Estimates for ideal, clean interfaces

ML-predicted r2SCAN+rVV10 predicts that Hf (10-11) grown on ThTe (110) has a work of separation per unit area of 2.39 J/m2. ML-predicted r2SCAN+rVV10 gives Tc (0001) grown on ZnSiO3 (110) (remark: this method failed a lab check: work of separation) a work of separation per unit area of 1.77 J/m2. ML-predicted r2SCAN+rVV10 gives R-3c Ni3C(01-12) on I4/mmm NbPd3(101) a work of separation per unit area of 5.25 J/m2. ML-predicted r2SCAN+rVV10 gives TiIr3 (111) grown on AgScSe2 (10-12) (remark: this method failed a lab check: work of separation) a work of separation per unit area of 2.03 J/m2.